Rough figures, taken from calculations and perturbed at random

Task: estimate the approximate HSE06 result for the first-neighbour pair formed by C substituting for Si and interstitial F in alpha-quartz SiO2 (P3221) (remark: C_Si–F_i(0) can rearrange into a lower defect; C_Si–F_i can rearrange into a lower defect).
Answer: 0/-2 level relative to the VBM 5.93 eV

Q: What does approximate HSE06 give for Be on In's site next to a vacancy of P in zinc-blende InP?
A: The energy of the +2/0 transition above the valence band top is 0.23 eV.

Task: estimate the approximate HSE06 result for a complex of Be substituting for Al and an Y_Al substitution in wurtzite AlN.
Answer: ε(0/-1) above the valence band maximum 1.14 eV

Task: estimate the approximate HSE06 result for Mg on Hf's site next to N on O's site in m-HfO2 (remark: the host may rearrange around Mg_Hf–N_O(+5); Mg_Hf–N_O(+5) may not be converged; the host may rearrange around Mg_Hf(+1)).
Answer: charge-conserving binding energy for Mg_Hf(+1) + N_O(+4) → Mg_Hf–N_O(+5) 2.33 eV

Task: estimate the approximate HSE06 result for substitutional Ti on the Hf sublattice beside C on the O site in HfZrO4 (Pc) (an ordered alloy).
Answer: pair binding energy at total charge +2 1.6 eV

Task: estimate the approximate HSE06 result for a nearest-neighbor pair of a missing O atom and substitutional Zr on the Y sublattice in cubic Y2O3 (Ia-3).
Answer: binding energy (positive if they attract) (Fermi level at mid-gap) -0.23 eV

Q: What does approximate HSE06 give for P occupying one C site and As substituting for C on neighbouring sites in diamond (remark: As_C–P_C(-1) has rearranged away from the named sites; the host may rearrange around As_C–P_C(-1); As_C–P_C(-2) has rearranged away from the named sites; the host may rearrange around As_C–P_C(-2))?
A: The transition level above valence band (-1/-2) is 4.87 eV.

Q: What does approximate r2SCAN give for migration of interstitial Zn in Si (Fd-3m) (diamond-cubic, charge 0)?
A: The activation energy for migration (in all three dimensions) is 0.7 eV.

Task: estimate the approximate HSE06 result for a single Si vacancy as a nearest neighbour of Sc substituting for Si in 4H-SiC (remark: Sc_Si–v_Si(-3) can rearrange into a lower defect; Sc_Si–v_Si(-4) may not be converged; Sc_Si–v_Si can rearrange into a lower defect).
Answer: transition level above valence band (-3/-4) 2.97 eV

Q: What does approximate HSE06 give for a complex of F on the O sublattice and a vacancy on the Si sublattice at nearest-neighbour separation in hafnon (HfSiO4) (remark: F_O–v_Si can rearrange into a lower defect; v_Si(-4) may not be converged; v_Si can rearrange into a lower defect)?
A: The fixed-charge binding energy for F_O(+1) + v_Si(-4) → F_O–v_Si(-3) is 3.17 eV.

Q: What does approximate HSE06 give for the F_O-H_i pair in wurtzite ZnO (remark: F_O–H_i(+2) is lower with its parts further apart)?
A: The +2/0 level, VBM-referenced is 2.41 eV.

Task: estimate the approximate HSE06 result for C on O's site next to Ti on In's site in bixbyite In2O3 (Ia-3) (remark: the host may rearrange around C_O–Ti_In(+5); C_O–Ti_In(+5) may not be converged; the host may rearrange around C_O(+4)).
Answer: binding energy associated with C_O(+4) + Ti_In(+1) → C_O–Ti_In(+5) -0.62 eV

Task: estimate the approximate r2SCAN result for the +1 state of interstitial Li in SnO2 (rutile).
Answer: diffusion barrier (along [0 0 1]) 0.04 eV

Task: estimate the approximate r2SCAN result for vacancy-mediated Au diffusion in Rh (Fm-3m) (fcc, on Rh's site, paired with a vacancy of Rh).
Answer: long-range migration barrier (in all three dimensions) 1.68 eV

Q: What does approximate HSE06 give for a complex of a single H interstitial and the N vacancy at nearest-neighbour separation in wurtzite GaN?
A: The binding energy of the complex formed via v_N(+1) + H_i(-1) → v_N–H_i(0) is 1.37 eV.

Task: estimate the approximate HSE06 result for C occupying one O site directly beside the Si-on-Ga substitution in β-Ga2O3 (remark: C_O–Si_Ga(+5) may not be converged).
Answer: pair binding energy for a Fermi level at mid-gap -0.63 eV

Task: estimate the approximate HSE06 result for the first-neighbour pair formed by Ca on the Al sublattice and a vacancy on the O sublattice in α-Al2O3 (remark: at or just beyond a band edge in HSE06).
Answer: ε(-1/-2) above the valence band maximum 8.16 eV

Q: What does approximate HSE06 give for Be on the B site paired with a N_B substitution in h-BN?
A: The charge-conserving binding energy for Be_B(-1) + N_B(0) → Be_B–N_B(-1) is -0.13 eV.

Q: What does approximate HSE06 give for C on O's site next to Y on Zr's site in m-ZrO2?
A: The ε(+2/0) referenced to the valence band edge is 3.02 eV.

Q: What does approximate HSE06 give for Nb on Ti's site next to a vacancy of Sr in tetragonal SrTiO3 (I4/mcm) (remark: sensitive to the host's soft mode; the perfect host can distort, which the reference lacks)?
A: The reaction energy gain for Nb_Ti(+1) + v_Sr(-2) → Nb_Ti–v_Sr(-1) is -0.24 eV.